Machine-learning estimates, not calculations

When a TiAl(101)/HfN(100) stack is calculated with estimated r²SCAN+rVV10, the interfacial work of separation is 2.4 J m-2. We ran estimated r²SCAN+rVV10 on Pm-3m SrTl(111) on R-3c Zr3O(0001) and found that its interfacial work of separation is 2.3 J m-2.